# Machine-learning estimates (not calculations)

ML-r²SCAN with HSE06 band edges run on barium titanium oxide (BaTi6O13) (space group P-1), Nb dopant on a Ti site (NbTi) (remark: further charges may be stable) finished: charge-state transition level (+1/0) referenced to the VBM = 3.73 eV